39.9In2O3·49ZnO·11.2HfO2 glass by ML-r2SCAN+rVV10 (remark: a learned potential made the glass) => E_form -1.90 eV per atom
AlAs0.875Sb0.125/GaAs0.8125P0.1875 on InP(001) by ML-HSE06 with spin–orbit coupling (remark: this method failed a lab check) => electron barrier from AlAs0.875Sb0.125 into GaAs0.8125P0.1875 -0.30 eV
Sn2BN2Cl(100) slab (space group Pnma), from the bulk band edges by ML-r²SCAN => ionisation energy 5.23 eV
Te2PIr4Rh4 (space group C2/m) by ML-r²SCAN => plasma frequency 3.31 eV